Surrogate-model predictions

ZrO2 (space group P21/c), N migration by the interstitial mechanism, monoclinic, charge -1 | ML-estimated r2SCAN | migration barrier 2.01 eV